Properties predicted by machine learning for real and hypothetical materials (not simulated directly):

ML-DFT (r2SCAN) gives a neutral Se-site vacancy (VSe) in ScGe₂TePt₄Se₆ (space group R3̄, No. 148) (Se-rich) an E_form of 2.21 eV.

ML-DFT (r2SCAN) gives aluminum containing dissolved oxygen at 750 kelvin a ΔG_seg (bulk → GB) of -0.30 eV.